Estimated by a model fitted to DFT

We ran surrogate r2SCAN+rVV10 on a Pm-3m ScAl<sub>3</sub> (111)/P6<sub>3</sub>/mmc Pt<sub>2</sub>B (0001) stack and found that its work of separation W<sub>sep</sub> is 4.39 J/m^2.
When a Pnma SrSnO<sub>3</sub> (001)/Fm-3m Mg<sub>2</sub>Si (110) stack is calculated with surrogate r2SCAN+rVV10, the work of separation W<sub>sep</sub> is 1.89 J/m^2.
When a Cmcm ZrGe<sub>2</sub> (010)/R-3m Sr<sub>2</sub>NBr (10-11) stack is calculated with surrogate r2SCAN+rVV10 (remark: this method failed a lab check: work of separation), the work of separation W<sub>sep</sub> is 0.75 J/m^2.
When a P4/mmm TaRu (110)/P6/mmm ScB<sub>2</sub> (11-20) stack is calculated with surrogate r2SCAN+rVV10, the work of separation W<sub>sep</sub> is 4.78 J/m^2.
When P6/mmm HfB2(0001) on P-3m1 Ta2C(01-11) is calculated with surrogate r2SCAN+rVV10, the work of separation W<sub>sep</sub> is 5.05 J/m^2.
When a Pnma CoB (110)/Cmcm ZrSi<sub>2</sub> (021) stack is calculated with surrogate r2SCAN+rVV10, the work of separation W<sub>sep</sub> is 3.51 J/m^2.
When a Pm-3n Nb<sub>3</sub>Te (110)/P6<sub>3</sub>/mmc Ti<sub>2</sub>AlN (0001) stack is calculated with surrogate r2SCAN+rVV10, the work of separation W<sub>sep</sub> is 4.15 J/m^2.
We ran surrogate r2SCAN+rVV10 on Pm-3m LaCd(111) on P-3m1 CaMg2Bi2(0001) (remark: this method failed a lab check: work of separation) and found that its work of separation W<sub>sep</sub> is 1.39 J/m^2.
We ran surrogate r2SCAN+rVV10 on P-3m1 PdTe2(0001) on P-6m2 NbN(10-10) and found that its work of separation W<sub>sep</sub> is 0.52 J/m^2.
When a P6<sub>3</sub>/mmc Os (10-11)/Cm ScAl<sub>3</sub>N<sub>4</sub> (010) [wurtzite (11-20)] stack is calculated with surrogate r2SCAN+rVV10 (remark: this method failed a lab check: work of separation), the work of separation W<sub>sep</sub> is 2.73 J/m^2.
When P63/mmc Nb2AlC(0001) on Cmcm VB(001) is calculated with surrogate r2SCAN+rVV10, the work of separation W<sub>sep</sub> is 5.45 J/m^2.
We ran surrogate r2SCAN+rVV10 on a Fm-3m Pb (111)/Im-3m Cs (100) stack and found that its work of separation W<sub>sep</sub> is 0.66 J/m^2.
When a F-43m GaN (110)/Pnma GeSe (001) stack is calculated with surrogate r2SCAN+rVV10, the work of separation W<sub>sep</sub> is 1.09 J/m^2.
When the Re (0001)–Mo<sub>2</sub>N (100) interface is calculated with surrogate r2SCAN+rVV10 (remark: this method has passed no lab check, and failed one on pairs that react), the work of separation W<sub>sep</sub> is 4.09 J/m^2.
When Pnnm CrB4(101) on Fm-3m Al(100) is calculated with surrogate r2SCAN+rVV10, the work of separation W<sub>sep</sub> is 2.6 J/m^2.
We ran surrogate r2SCAN+rVV10 on an I4/mmm OsAl<sub>2</sub> (110)/R-3m BaNiF<sub>6</sub> (11-20) stack and found that its work of separation W<sub>sep</sub> is 2.03 J/m^2.
We ran surrogate r2SCAN+rVV10 on a Pnma Ni<sub>2</sub>Si (001)/P4/mbm Hf<sub>3</sub>Ge<sub>2</sub> (100) stack and found that its work of separation W<sub>sep</sub> is 4.28 J/m^2.
When a Pbcn W<sub>2</sub>C (010)/I-42d CuGaS<sub>2</sub> (103) stack is calculated with surrogate r2SCAN+rVV10 (remark: this method failed a lab check: work of separation), the work of separation W<sub>sep</sub> is 2.65 J/m^2.
We ran surrogate r2SCAN+rVV10 on I4/mcm RbN3(100) on C2/m AlNbO4(001) and found that its work of separation W<sub>sep</sub> is 0.65 J/m^2.
When an I-4 Zr<sub>3</sub>Te (100)/P4<sub>2</sub>/mnm GeO<sub>2</sub> (100) stack is calculated with surrogate r2SCAN+rVV10 (remark: this method failed a lab check: work of separation), the work of separation W<sub>sep</sub> is 2.04 J/m^2.
When a R-3c Ni<sub>3</sub>C (01-12)/Im-3m Li (110) stack is calculated with surrogate r2SCAN+rVV10, the work of separation W<sub>sep</sub> is 2.63 J/m^2.
We ran surrogate r2SCAN+rVV10 on Cmcm YGe(001) on P63/mmc Os(0001) and found that its work of separation W<sub>sep</sub> is 3.06 J/m^2.
When a P6<sub>3</sub>/mmc Ti<sub>2</sub>GaN (0001)/P4<sub>2</sub>/mnm RuO<sub>2</sub> (101) stack is calculated with surrogate r2SCAN+rVV10, the work of separation W<sub>sep</sub> is 5.85 J/m^2.
We ran surrogate r2SCAN+rVV10 on a Pm-3m BaNbO<sub>3</sub> (100)/P4<sub>2</sub>/mnm CoGa<sub>3</sub> (001) stack and found that its work of separation W<sub>sep</sub> is 2.17 J/m^2.
We ran surrogate r2SCAN+rVV10 on a P6<sub>3</sub>/mmc Ti<sub>3</sub>SiC<sub>2</sub> (0001)/F-43m BP (111)A stack (remark: this method failed a lab check: work of separation) and found that its work of separation W<sub>sep</sub> is 4.78 J/m^2.
When a P-3m1 HfS<sub>2</sub> (0001)/I4/mmm Li<sub>2</sub>CN<sub>2</sub> (101) stack is calculated with surrogate r2SCAN+rVV10, the work of separation W<sub>sep</sub> is 0.38 J/m^2.
When a Fm-3m TiN (100)/P6<sub>3</sub>/mmc V<sub>2</sub>AlC (0001) stack is calculated with surrogate r2SCAN+rVV10, the work of separation W<sub>sep</sub> is 3.16 J/m^2.
We ran surrogate r2SCAN+rVV10 on a P4/mmm NbIr (101)/Fd-3m SrPd<sub>2</sub> (111) stack and found that its work of separation W<sub>sep</sub> is 2.58 J/m^2.
When a P6<sub>3</sub>/mmc ScTe (10-13)/Fm-3m Al (100) stack is calculated with surrogate r2SCAN+rVV10, the work of separation W<sub>sep</sub> is 1.67 J/m^2.
We ran surrogate r2SCAN+rVV10 on a P6<sub>3</sub>/mmc Pt<sub>2</sub>Si<sub>3</sub> (0001)/P6<sub>3</sub>/mmc Sr (0001) stack and found that its work of separation W<sub>sep</sub> is 2.34 J/m^2.
When P63/mmc Ta3AlC2(0001) on Fm-3m ErSb(100) is calculated with surrogate r2SCAN+rVV10, the work of separation W<sub>sep</sub> is 2.61 J/m^2.
We ran surrogate r2SCAN+rVV10 on a P6<sub>3</sub>/mmc Os (10-11)/Pm-3m BaMoO<sub>3</sub> (111) stack and found that its work of separation W<sub>sep</sub> is 4.22 J/m^2.